Estimates, from a fitted model

compound | ML-estimated lattice constant c [Å]
Ti2Te2As (R-3m, No. 166): 22.52
Zn0.94Ti0.01Ru0.0475Fe0.0025O (P63mc, No. 186): 7.27
WSi0.5Ge1.5 (I4/mmm, No. 139): 8.73
KVS2 (potassium vanadium sulfide) (P63/mmc, No. 194): 15.13
R-3 ZnC2Se2(OF)6: 18.33
Na4PbSe3 (sodium lead selenide) (P4/ncc, No. 130): 10.48
chromium dihydride (I4/mmm, No. 139): 4.065
PdTe0.3Bi0.7 (P63/mmc, No. 194): 7.93